Estimates, from a fitted model

The ML-estimated volume per atom of Sm3Np0.6U0.4O4 is 15.72 Å³.